Calculated results with some random noise added

Q: What does approximate HSE give for a Lu–C defect pair (Lu$_\text{Hf}$–C$_\text{O}$) in m-hafnia?
A: The transition level ε(3-/0) measured from the VBM is 3.37 eV.

Task: estimate the approximate HSE result for C on O's site next to Ti on Hf's site in HfZrO4 [Pc] (an ordered alloy) (remark: the host may rearrange around C_O–Ti_Hf(+4)).
Answer: transition level ε(2+/4+) measured from the VBM 2.93 eV

Task: estimate the approximate HSE result for P on C's site next to S on C's site in C [Fd-3m] (remark: P_C–S_C(+3) may not be converged).
Answer: transition level ε(2+/3+) measured from the VBM 1.15 eV

Q: What does approximate HSE give for H at an interstitial site (H$_\text{i}$) in orthorhombic Si$_{2}$N$_{2}$O (disilicon dinitride oxide) [Cmc2$_{1}$, No. 36]?
A: The transition level ε(-/+) measured from the VBM is 3.77 eV.

Q: What does approximate HSE give for a N–Cl defect pair (N$_\text{O}$–Cl$_\text{O}$) in α-aluminum oxide?
A: The transition level ε(0/+) measured from the VBM is 2.81 eV.

Q: What does approximate HSE give for Zn on Y's site in cubic Y2O3 [Ia-3] (remark: the host may rearrange around Zn_Y(+1); the host may rearrange around Zn_Y(+2))?
A: The transition level ε(+/2+) measured from the VBM is 0.37 eV.

Q: What does approximate HSE give for Be on Ga's site next to Cd on Ga's site in wurtzite GaN [P63mc]?
A: The transition level ε(2-/-) measured from the VBM is 1.21 eV.

Q: What does approximate HSE give for a Ga–B defect pair (Ga$_\text{Si}$–B$_\text{Si}$) in Si (silicon)?
A: The transition level ε(2-/-) measured from the VBM is 0.43 eV.

Q: What does approximate HSE give for a Ge–Ga defect pair (Ge$_\text{Zr}$–Ga$_\text{Zr}$) in m-zirconium dioxide (remark: the host may rearrange around Ga_Zr–Ge_Zr(+1))?
A: The transition level ε(0/+) measured from the VBM is 0.51 eV.

Q: What does approximate HSE give for Al on Zn's site next to a vacancy of O in InGaZnO4 [P2/m] (an ordered alloy)?
A: The transition level ε(+/3+) measured from the VBM is 2.58 eV.

Q: What does approximate HSE give for a vacancy–Ca defect pair (V$_\text{Al}$–Ca$_\text{Al}$) in AlN (aluminum nitride) (remark: Ca_Al–v_Al(+1) can rearrange into a lower defect; the host may rearrange around Ca_Al–v_Al(+1); the host may rearrange around Ca_Al–v_Al(0); Ca_Al–v_Al can rearrange into a lower defect)?
A: The transition level ε(0/+) measured from the VBM is 1.2 eV.

Task: estimate the approximate HSE result for N on O's site next to Ti on Ga's site in β-Ga2O3 [C2/m] (remark: at or just beyond a band edge in HSE06).
Answer: transition level ε(-/0) measured from the VBM 4.15 eV

Q: What does approximate HSE give for a Si–Hf defect pair (Si$_\text{N}$–Hf$_\text{Si}$) in beta-silicon nitride?
A: The transition level ε(2-/-) measured from the VBM is 4.17 eV.

Task: estimate the approximate HSE result for C on Si's site next to N on C's site in 3C-SiC [F-43m].
Answer: transition level ε(0/+) measured from the VBM 1.71 eV

Q: What does approximate HSE give for As on Ga's site next to Cu on Ga's site in zinc-blende GaAs [F-43m]?
A: The transition level ε(0/+) measured from the VBM is -0.59 eV.